* Rb2PaBr2Cl4 (space group C2/m): ML-r²SCAN+rVV10 shifted to the HSE06 gap static electronic birefringence 0.0270
* Mg2Sc2Ga5Pd3Rh4 (space group R-3m): ML-DFT (r2SCAN) interband ε2 at 1 eV 29.2